Rough figures, taken from calculations and perturbed at random.

Note on a ZnO/CdZnO (Cd fraction 0.25) heterostructure, strained to ZnO (0001) (remark: this method failed a lab check: barrier for holes): valence band offset ΔEv (positive if lower in the second layer) with approximate HSE06 with spin–orbit coupling is 0.14 eV.
Estimated (3+/2+) defect level above the top of the valence band for a complex of a C substitutional on Al and a Mg substitutional on Al in alpha-Al2O3 (approximate PBE0): 0.5 eV.
Using approximate DFT-HSE06, we find that the dopant segregation energy (interface minus Si bulk) for a substitutional Sb impurity (Ge or Si site) at the Si0.75Ge0.25-on-Si(110) interface (1.19×10¹⁴ cm⁻²) (remark: the alloy is an ordered stand-in) is 0.01 eV.
According to approximate DFT-r2SCAN, the (2+/1+) defect level above the top of the valence band for a complex of a C substitutional on B and a N-site vacancy in h-BN (P6_3/mmc) (remark: C_B–v_N can rearrange into a lower defect) equals about 0.7 eV.
Here the work of interfacial separation for hexagonal Nb3Se4(10-10)/rhombohedral HgIn(01-12) is given by approximate r2SCAN+rVV10 as 1.45 J/m2.
For the mean segregation energy ΔE_seg per point defect for the C-doped W Σ5(310) GB (interstitial site 1), the approximate r2SCAN (Ansatz, on a learned potential's structure, coarse mesh) value is -2.56 eV.
According to approximate r2SCAN+rVV10 with HSE06 band edges, the valence band offset ΔEv (positive if lower in the substrate) for a film of monoclinic GdTaO4(11-1) on SiO2(001) (I-42d) (remark: 4f levels left out) equals about 0.70 eV.
The shift in band alignment of In0.5Al0.5As with respect to InP for antimony substituted for arsenic or phosphorus at the interface between In0.5Al0.5As and the InP(001) substrate (0.72×10¹⁴ cm⁻²), according to approximate DFT-r2SCAN, is 0.01 eV.
For As substituting for Ge in plane 2 (site 3, 1 Ge and 3 Si neighbors) at the a-Ti0.33(Si,Ge)0.67/Si0.5Ge0.5 interface, sample 3, approximate r2SCAN (VASP, unrelaxed, k points: 4) gives the segregation energy relative to the bulk as about -0.61 eV.
